Approximate values from a learned model for possibly hypothetical materials (not simulated directly)

Calculations on the (001) surface of MgNb2O6 in C2/m (from the bulk band edges) with ML-HSE06 yield an ionization potential of 7.70 eV. Calculations on Li on Zn's site in La2ZnO5 in Pbca with an ML model of the study of a defect (r2SCAN, against HSE06's band edges) (remark: further charges may be stable) yield a defect's formation energy in mid-gap, under the growth that favours it of -0.52 eV. With ML-r2SCAN, we obtain for a neutral zinc vacancy in Sr$_3$YZn$_{16}$Ag$_{20}$ in P-3m1, no. 164 (Zn-rich) a defect formation energy of 0.66 eV. With ML-r2SCAN with HSE06 band edges, we obtain for a barium self-interstitial in Ba$_3$WO$_6$ (tribarium tungstate) in R-3, no. 148 (in the growth that favours it most) (remark: further charges may be stable) a formation energy with Fermi level in mid gap of 0.90 eV. With ML-r2SCAN+rVV10, we obtain for two-layer LaGeI (remark: this method failed a lab check) a work of separation of 0.230 J/m². With ML-r2SCAN+rVV10 with HSE06 band edges, we obtain for monolayer HfS2 on Cu(100) (remark: this method failed a lab check) an electron barrier of 0.29 eV. With ML-r2SCAN+rVV10, we obtain for the (10-17) surface plane of RbAcS$_2$ in R-3m, no. 166 a surface energy of 0.55 J/m². Calculations on Mg2ZnF6 in P-31m with ML-r2SCAN+rVV10 yield a mean electron mass of 0.54 electron masses.